Values estimated by a neural network for materials that may not exist:

At the ML model of a dielectric-dependent hybrid + SOC level, CaSnO3/LaAl0.75Y0.25O3 on K0.5Ag0.5SbO3(001) (remark: this method failed a lab check) shows a conduction band offset (second layer relative to the first layer) of 2.01 eV.
At the ML-HSE06 level, Mg on Bi's site in BiPO4 in P21/m (remark: further charges may be stable) shows a (0/1−) CTL above the VBM of 0.64 eV.
According to ML-r2SCAN+rVV10, Li2Y(BH4)S2 in #143 has an effective mass (holes) of 1.26 m_0.
At the ML-r2SCAN level, amorphous Ge36Se46S18 (remark: a learned potential made the glass) shows a zero-frequency dielectric constant of 8.9.
At the ML-r2SCAN level, AgSiAs(001) in #14 (from the bulk band edges) shows a VBM depth below vacuum of 4.74 eV.
According to ML-r2SCAN, a-(La2O3)0.333(SiO2)0.573(MgO)0.093 (remark: a learned potential made the glass) has a ΔE_f of -3.38 eV/atom.
According to ML-r2SCAN+rVV10, BiAsO3 in #58 has an effective mass (holes) of 1.66 m_0.
According to ML-r2SCAN+rVV10 with HSE06 band edges, a Hf3Si2(110) (P4/mbm) contact to ZnGa2S4(100) (I-4) (remark: this method failed a lab check) has an n-type Schottky barrier of 1.38 eV.
According to ML-r2SCAN+rVV10, K4Cu2BiSb in #4 has an effective mass (holes) of 2.71 m_0.
At the ML-r2SCANh level, MgSeO4·2H2O in #146 shows an estimated E_g of 5.85 eV.
At the ML-HSE06 level, C on N's site in Ca(N3)2 in Fddd (remark: further charges may be stable) shows a (0/1−) CTL above the VBM of 1.82 eV.
At the ML-r2SCAN+rVV10 level, Cs6I14F3(112) in #62 shows a surface energy γ of 0.19 J/m².
According to ML-DD-RSH-CAM, the Al(Sn) defect in Zn2SnSe4 in #82 (remark: further charges may be stable) has a (0/1−) CTL above the VBM of 0.28 eV.
At the ML-r2SCAN level, MgZnAl4O8 in #33 shows an effective mass (holes) of 6.4 m_0.
At the ML-r2SCAN level, Sc2Pd5Si3 in #36 shows a formation energy from the elements of -0.86 eV/atom.
At the ML-r2SCAN+rVV10 with HSE06 band edges level, monolayer Bi2Se3 on Co(0001) (remark: this method failed a lab check) shows an n-type Schottky barrier of -0.80 eV.
At the ML-r2SCAN level, Ti5TaRu4 in #123 shows a bulk modulus B of 212 GPa.
At the ML-r2SCAN+rVV10 level, ordered MgTe0.25S0.75(102) in #121 shows a VBM depth below vacuum of 6.21 eV.
At the ML-HSE06 level, RaLi4Mo3O13 in #43 shows a formation energy from the elements of -2.13 eV/atom.
At the ML-r2SCAN level, a-Si0.89Y0.09La0.02O1.228N0.478 (remark: a learned potential made the glass) shows a ΔE_f of -2.39 eV/atom.
At the ML-r2SCAN+rVV10 level, an Au(001)/NaCl(001) (rock salt structure) stack (remark: this method failed a lab check) shows an interfacial work of separation of 0.43 J/m².
According to ML-r2SCAN+rVV10, amorphous Si49Y25La22Zr4 oxide (remark: a learned potential made the glass) has an energy of formation of -3.43 eV/atom.
At the ML model of a dielectric-dependent hybrid + SOC level, BaTiO3/Ba0.5Sr0.5HfO3 on La0.5Bi0.5Ga0.75Sc0.25O3(001) (remark: this method failed a lab check) shows a conduction band offset (second layer relative to the first layer) of 2.02 eV.
At the ML-HSE06 + SOC level, In0.0625Al0.5625Ga0.375As/GaAs1−xSbx (x = 0.8125), (001) orientation, at the in-plane lattice constant of InP (remark: this method failed a lab check) shows a valence band offset (first layer relative to the second layer) of -0.86 eV.
At the ML-r2SCAN level, the (10-1) surface of Y2SrTiO6 in P21/c (from the bulk band edges) shows a VBM depth below vacuum of 5.66 eV.
At the ML-r2SCAN+rVV10 level, the LaRu2(110) (Fd-3m)/CeO2(110) (Fm-3m) interface (remark: this method failed a lab check) shows an interfacial work of separation of 2.58 J/m².
At the ML-PBEsol level, Nb9Fe6Co13NiBi9 in #216 shows a modulus of rigidity (G) of 73 GPa.
At the ML-r2SCAN+rVV10 with HSE06 band edges level, 1L MoSSe (Se side down) in contact with graphite (remark: this method failed a lab check) shows an n-type Schottky barrier of 0.88 eV.
At the ML-r2SCANh level, Eu3SbO7 in #63 shows a static k value of 20.1.
According to ML-r2SCAN, the neutral V(As) defect in MgAs in #61 (As-rich growth conditions) has a defect formation enthalpy ΔH_f of 2.27 eV.
At the ML model of a dielectric-dependent hybrid + SOC level, K0.5Na0.5SbO3/KNbO3 on LSAT(001) (remark: this method failed a lab check) shows a conduction band offset (second layer relative to the first layer) of 0.83 eV.
According to ML-r2SCAN+rVV10, a-(SnO2)0.638(In2O3)0.227(GeO2)0.135 (remark: a learned potential made the glass) has an energy of formation of -1.76 eV/atom.